Estimates from a network trained on simulations for possibly hypothetical materials (not simulated directly):

We ran ML-r2SCAN+rVV10 on the (100) surface of Dy4GaSbS9 (Aea2) and found that its γ_surf is 0.74 J/m2.
When the (01-1) surface of Si3Ir2S3 (R-3) is calculated with ML-r2SCAN meta-GGA, the γ_surf is 1.34 J/m2.
We ran ML-r2SCAN meta-GGA on rhombohedral Sc₂InCaN₄(10-11) surface (R-3m) and found that its γ_surf is 1.23 J/m2.
We ran ML-vdW-DF3-opt2 on orthorhombic GaGd₂Ge(100) surface (Amm2) and found that its γ_surf is 1.15 J/m2.
When rhombohedral Rb₆SAt₄(10-10) surface (R-3c) is calculated with ML-r2SCAN+rVV10, the γ_surf is 0.22 J/m2.
We ran ML-r2SCAN meta-GGA on tetragonal RhCrZr₂(100) surface (P4/mmm) and found that its γ_surf is 2.03 J/m2.
When monoclinic Ba₂K₆Br₃Cl₇(20-1) surface (Cm) is calculated with ML-r2SCAN+rVV10, the γ_surf is 0.26 J/m2.
When monoclinic AuAsOSe(001) surface (P2₁) is calculated with ML-r2SCAN meta-GGA, the γ_surf is 0.11 J/m2.
When the (101) surface of Ti2HfO6 (Pnma) is calculated with ML-r2SCAN meta-GGA, the γ_surf is 1.19 J/m2.
When tetragonal ordered In₀.₅Al₀.₅O(411) surface (I4/mcm) is calculated with ML-r2SCAN meta-GGA, the γ_surf is 0.76 J/m2.
We ran ML-r2SCAN meta-GGA on the (110) surface of Sc2Pd9Sb (P4/mmm) and found that its γ_surf is 1.63 J/m2.
When the (100) surface of VFe (Cmme) is calculated with ML-r2SCAN meta-GGA, the γ_surf is 2.70 J/m2.
We ran ML-r2SCAN meta-GGA on orthorhombic Al₃IrOs(011) surface (Cmcm) and found that its γ_surf is 2.15 J/m2.
We ran ML-r2SCAN meta-GGA on monoclinic MoGaV₃C₃(001) surface (P2/m) and found that its γ_surf is 1.50 J/m2.
We ran ML-r2SCAN meta-GGA on trigonal InAg₆Ba₂(0001) surface (P-3m1) and found that its γ_surf is 0.62 J/m2.
We ran ML-r2SCAN meta-GGA on the (103) surface of LiGaGe2N4 (I-42m) and found that its γ_surf is 2.22 J/m2.